Values estimated by a neural network for real and hypothetical materials:

amorphous S96Y4 oxide by ML-r2SCAN (remark: a learned potential made the glass) -> estimated electronic band gap taking tail states into account 4.05 eV
CrRh5P(101) slab [P4/mmm, #123] by ML-r2SCAN+rVV10 -> surface formation energy 2.58 J/m2
ordered Sb2Se2.25S0.75 [P-1, #2], interstitial H atom (H_i) by an ML model of the study of a defect (r2SCAN+rVV10, against HSE06's band edges) (remark: further charges may be stable) -> defect formation energy at mid-gap under the most favorable growth conditions 0.92 eV
Gd15Sc10GaO39 [I2_12_12_1, #24] by ML-HSE06 -> estimated E_gap 5.35 eV
amorphous Ge28As13Sb10Se49 by ML-r2SCAN (remark: a learned potential made the glass) -> total dielectric constant (electronic + ionic) 15.8
Ca4MgZn12Pd [P4/mmm, #123] by ML-r2SCAN -> intraband plasma frequency 5.11 eV
NaIn21Pd14Au22 [P-62m, #189] by ML-r2SCAN+rVV10 -> estimated E_gap 0.00 eV
C12H16CaNb12O16Cs2 [C2/m] by ML-r2SCAN+rVV10 -> hole eff. mass 3.8 mₑ
ZnLa2MoO6(11-20) slab [R3, #146], from the bulk band edges by ML-r2SCAN+U -> ionization energy 4.49 eV
glassy TaZrTeOx (Ta:Zr:Te = 59:34:7) by ML-r2SCAN with HSE06's shift (remark: a learned potential made the glass; this method failed a lab check) -> estimated optical band gap (Tauc) 4.59 eV
melt-quenched amorphous Ga–La–In (80 at.% Ga, 13 at.% La and 7 at.% In) by ML-r2SCAN with HSE06's shift (remark: a learned potential made the glass; this method failed a lab check) -> estimated optical band gap (Tauc) 1.56 eV
B0.8Mg0.2O1.4/GaN by ML-r2SCAN with hybrid band edges (remark: a learned potential made the glass; this method failed a lab check) -> conduction band discontinuity ΔE_c (positive if higher in the insulator) 4.16 eV
Pm-3m BaZrO3(100) on C2/m Ga2O3(100), fit 2 by ML-r2SCAN+rVV10 (remark: this method failed a lab check) -> work of separation per unit area 1.81 J/m2
Al0.1875Ga0.8125As/AlAs0.1875P0.8125 heterojunction, coherently strained to (110)-oriented GaP by ML-HSE06+SOC (remark: this method failed a lab check) -> valence band discontinuity ΔE_v (positive if higher in the first layer) 1.08 eV
MgAlPO [Pnma] by ML-r2SCAN, quasi-harmonic to first order -> r2SCAN-calculated average linear thermal expansivity at T = 300 K 7.8 ppm/K
Mg4As2Po [Fd-3m, #227] by ML-HSEsol -> optical permittivity ε_opt 7.59